Surrogate-model predictions

Within ML-predicted HSE06, mobile interstitial N, q = +1 in HfO2 (polar orthorhombic) is found to have a migration enthalpy of 1.52 eV.
Within ML-estimated r2SCAN, S(i), q = -2 in rutile GeO2 is found to have a migration energy of 0.66 eV.
Within surrogate r2SCAN, Al migration by the interstitial mechanism in Ga2O3 (C2/m) (β-phase, charge +1) is found to have an activation energy for migration of 1.38 eV.
Within estimated HSE06, mobile interstitial Mn in the +4 charge state in rutile TiO2 is found to have a kinetic barrier to long-range diffusion of 1.26 eV.
The S_O-V_O pair, q = +2 in ZrSiO4 (zircon-type) was studied in ML-r2SCAN, where its kinetic barrier to long-range diffusion equals 2.34 eV.
Within ML-r2SCAN, Nb in interstitial configuration [0] in ZnSe (F-43m) (zinc-blende) is found to have a kinetic barrier to long-range diffusion of 1.21 eV.
Within ML-predicted r2SCAN, migration of interstitial H in In2O3 (Ia-3) (bixbyite, charge +1) is found to have a migration barrier of 0.84 eV.
Within ML-estimated r2SCAN, interstitial As diffusion in La2O3 (P-3m1) (hexagonal, charge +1) is found to have a migration barrier of 1.03 eV.
Interstitial Sn diffusion in ZnTe (F-43m) (zinc-blende, charge +2) was studied in ML-r2SCAN, where its kinetic barrier to long-range diffusion equals 1.09 eV.
Within ML-estimated HSE06, the Au interstitial [+1] in BN (zinc-blende) is found to have a migration energy of 1.25 eV.
S_F + V_F complex in charge state -2 in CaF2 (fluorite-type) was studied in ML-predicted r2SCAN, where its activation energy for migration equals 2.98 eV.
P in interstitial configuration in charge state +3 in Cu2O (cuprite) was studied in surrogate HSE06, where its long-range migration barrier equals 1.1 eV.
Interstitially diffusing Sn in the +4 charge state in CdTe (F-43m) (zinc-blende) was studied in ML-estimated r2SCAN, where its energy barrier for diffusion (excluding formation) equals 1.3 eV.
Within ML-predicted r2SCAN, vacancy-assisted Co on N sites (with V_N) in rock-salt TiN is found to have an energy barrier for diffusion (excluding formation) of 3.57 eV.
Within estimated r2SCAN, W migration by the interstitial mechanism in YOF (R-3m) (rhombohedral, charge +6) is found to have a diffusion barrier of 2.47 eV.
Within estimated r2SCAN, Pd(i) in the +3 charge state in ZnO (wurtzite) is found to have a kinetic barrier to long-range diffusion of 0.93 eV.